Rough figures, taken from calculations and perturbed at random

HfO2 [Pca21], Si on Hf's site next to Ti on Hf's site
functional: approximate HSE06
binding energy (positive if they attract) (Si_Hf(+1) + Ti_Hf(0) → Si_Hf–Ti_Hf(+1)): 0.46 eV

monoclinic O2Zr [P21/c, no. 14], (Al_Zr + Si_Zr) complex
functional: approximate HSE06
remark: the host may rearrange around Al_Zr–Si_Zr(+2); the host may rearrange around Al_Zr(+1)
binding energy (positive if they attract) (Al_Zr(+1) + Si_Zr(+1) → Al_Zr–Si_Zr(+2)): 0.65 eV

monoclinic HfO4Zr [Pc, no. 7], (Va_Hf + Va_O) complex, an ordered alloy
functional: approximate HSE06
remark: the host may rearrange around v_Hf–v_O(0); v_Hf can rearrange into a lower defect
binding energy (positive if they attract) (v_Hf(-2) + v_O(+2) → v_Hf–v_O(0)): 2.04 eV

zinc blende GeSi, (Ga_Si + H_i) complex, an ordered alloy
functional: approximate HSE06
binding energy (positive if they attract) (Fermi level at mid-gap): 0.51 eV

4H-CSi, (As_Si + C_Si) complex
functional: approximate HSE06
binding energy (positive if they attract) (Fermi level at the valence band's top): 0.05 eV

α-Al2O3 [R-3c], N on O's site next to Zr on Al's site
functional: approximate HSE06
binding energy (positive if they attract) (N_O(-1) + Zr_Al(+1) → N_O–Zr_Al(0)): 0.88 eV

diamond cubic Si, (Zn_Si + Na_i) complex
functional: approximate HSE06
binding energy (positive if they attract) (Zn_Si(-1) + Na_i(+1) → Zn_Si–Na_i(0)): 0.99 eV

α-quartz O2Si [P3221, no. 154], (Zr_Si + Zr_Si) complex
functional: approximate HSE06
binding energy (positive if they attract) (between neutral defects): 0.02 eV